Formula	Space group	System	Functional	Vacuum work function [eV]
Co₂NiMg₃	#164	(0001) surface	ML-r²SCAN	3.71
LaRh₂Bi₃	#26	(010) surface	ML-r²SCAN	3.93